Surrogate-model predictions

orthorhombic ScAlN2(110) [wurtzite (10-10)]/cubic AlAs(110) by surrogate r2SCAN+rVV10 → interfacial work of separation 1.24 J/m²
anti-ThCr2Si2-type Gd2BiO2(001)/cubic ScAs(100) by surrogate r2SCAN+rVV10 → interfacial work of separation 1.66 J/m²